(101)-oriented C7H11NO4S surface (space group P-1)
functional: ML-r2SCAN meta-GGA
ionization energy: 6.1 eV

(101)-oriented TaSnAlO6 surface (space group P21)
functional: ML-r2SCAN meta-GGA
ionization energy: 7.6 eV

SrYAgSe3 (space group Cmcm), (130) surface
functional: ML-r²SCAN+rVV10
ionization energy: 4.6 eV

(001)-oriented La2SrO4 surface (space group Pnma)
functional: ML-r2SCAN meta-GGA
ionization energy: 5.2 eV